Task: estimate the ML-r²SCAN+rVV10 result for delafossite CeKS₂.
Answer: formation energy with SOC -2.2 eV/atom

Task: estimate the ML-r²SCAN result for Al₄AuGa₃Sr₂ (P4̄m2).
Answer: formation energy with SOC -0.5 eV/atom